{"compound": "InNb2Te6", "space_group": "P21/c", "system": "neutral Te vacancy, Te-rich", "method": "ML-r2SCAN meta-GGA", "E_form [eV]": 1.56}
{"compound": "Cu3Ga2VO6", "space_group": "P63/mcm", "method": "ML-r2SCAN+U", "formation enthalpy [eV per atom]": -1.65}
{"compound": "orthorhombic BaTa2O6 (barium metatantalate)", "space_group": "Cmmm", "method": "ML-r2SCAN meta-GGA", "ion-clamped dielectric constant": 4.62}
{"compound": "trigonal LuCuSe2", "space_group": "P3m1", "system": "antisite Se on the Lu sublattice (SeLu), optimal growth conditions for forming the defect", "method": "ML-r2SCAN+rVV10 with HSE06 band edges", "remark": "further charges may be stable", "formation energy (E_F = E_g/2) [eV]": 1.56}